Surrogate-model predictions

When a Pd_C-Be_Si pair in 4H-silicon carbide is calculated with surrogate HSE06 (remark: shallow levels aren't counted), the (-1/-2) thermodynamic transition level above the valence band edge is 2.54 eV.